Machine-learning estimates, not calculations

alpha-quartz SiO2 [P3221], C_O-K_Si complex by estimated HSE06 (remark: shallow levels aren't counted) => transition level above valence band (+2/+1) 1.94 eV
rutile GeO2, nearest-neighbor pair of Ca on the Ge site and substitutional As on the Ge sublattice by estimated HSE06 (remark: shallow levels aren't counted) => transition level above valence band (+2/+1) 0.01 eV
ferroelectric orthorhombic HfO2, vacancy on the O sublattice as a nearest neighbour of the As_Hf substitutional defect by ML-estimated HSE06 (remark: shallow levels aren't counted) => ε(+1/-1) referenced to the valence band edge 3.89 eV
wurtzite GaN, complex of the Ge-on-Ga substitution and an extra K atom between lattice sites at nearest-neighbour separation by ML-predicted HSE06 (remark: shallow levels aren't counted) => energy of the +2/0 transition above the valence band top 3.15 eV
3C-SiC, Au on C's site next to Sn on C's site by estimated HSE06 (remark: shallow levels aren't counted) => E(0/-1) − E_VBM 1.37 eV
monoclinic ZrO2, substitutional Cu on the Zr site with Hf at a site normally held by Zr as its nearest neighbour by estimated HSE06 (remark: shallow levels aren't counted) => +1/0 charge-state transition energy above the VBM 0.53 eV
wurtzite AlN [P63mc], C_Al substitutional defect and one N atom in place of a host Al atom side by side by ML-estimated HSE06 (remark: shallow levels aren't counted) => transition level above valence band (+3/+2) 0.65 eV
β-Si3N4, Sr substituting for Si immediately neighbouring a single B atom replacing Si by surrogate HSE06 (remark: shallow levels aren't counted) => E(+1/0) − E_VBM 0.58 eV